Estimates, from a fitted model

compound | ML-estimated lattice thermal conductivity [W/m·K]
DyYZr = 4.40
Ag3SiP7 = 1.71
SnBi3BSe7 = 0.475
Ta0.81CoSb0.95As0.05 = 3.00
NbP2Pd = 8.5
BiSbSe = 0.71
SbAg7Se6 = 0.247
CsEu4P4Se13 = 0.72